# A fitted model's guesses

Calculations on a largely disordered Zn<sub>3</sub>Nb gate electrode on amorphous ZrO<sub>2</sub> with ML-r2SCAN (remark: a learned potential made the glass; this method failed a lab check) yield an effective work function of 3.82 eV. Calculations on Cu<sub>2</sub>USc<sub>10</sub>Sb<sub>6</sub>As<sub>2</sub>O<sub>34</sub> (Ima2) with ML-r2SCAN yield a formation energy of -2.60 eV/atom. Calculations on the (110) facet of CaBa<sub>2</sub>TeO<sub>6</sub> (Fm-3m) (from the bulk band edges) with ML-HSE06 yield a VBM depth below vacuum of 6.86 eV. Calculations on CrTiSi<sub>4</sub>O<sub>10</sub> (Pnma) with ML-r2SCAN yield an effective mass (holes) of 25.1 m0. Calculations on Au(111) on Sr-ended SrHfO3(101) (orthorhombic perovskite structure) with ML-r2SCAN+rVV10 with HSE06 band edges yield an n-SBH of 3.59 eV. Calculations on Co<sub>3</sub>Fe<sub>2</sub>Ga<sub>8</sub>Al<sub>12</sub>Zr<sub>5</sub> (Pmma) with ML-r2SCAN, quasi-harmonic to first order yield a r2SCAN-calculated average linear thermal expansivity at room temperature of 10.5 10⁻⁶/K. With ML-HSE06 with spin–orbit coupling, we obtain for Al0.4375Ga0.5625As/AlAs0.1875P0.5625Sb0.25 on GaAs0.6875Sb0.3125(001) (remark: this method failed a lab check) a barrier height for holes going from Al<sub>0.4375</sub>Ga<sub>0.5625</sub>As to AlAs<sub>0.1875</sub>P<sub>0.5625</sub>Sb<sub>0.25</sub> of 0.13 eV. Calculations on PtPd<sub>6</sub>Ti (P4/mmm) with ML-r2SCAN yield a K<sub>0</sub> of 198 GPa.